Rough figures, taken from calculations and perturbed at random

approximate HSE06 gives substitutional Cd on the Ga sublattice next to a Mn_Ga substitution in alpha-GaN a ε(+1/0) above the valence band maximum of 0.69 eV.
approximate HSE06 predicts that the nearest-neighbour configuration of substitutional C on the Si site and the S-on-Si substitution in diamond cubic Si has a E(+1/0) − E_VBM of 0.23 eV.